Ge<sub>2</sub>LaNiZn<sub>4</sub> in R-3m, rhombohedral by ML-r2SCAN → imaginary part of the interband dielectric function at 0.75 eV 35.4
AgSbSeS in P63mc by ML-r2SCAN → electron effective mass along [001] 0.82 m0
Cd<sub>14</sub>SnTe<sub>16</sub> in P-42m, tetragonal by ML-r2SCAN+rVV10 → isochoric specific heat capacity (298 K) 0.202 kJ/(kg K)
S<sub>4</sub>Se<sub>8</sub>Si<sub>3</sub>Tb<sub>4</sub> in Imm2, orthorhombic by ML-r2SCAN (remark: 4f moments left out) → net magnetization 0.000 μ_B/atom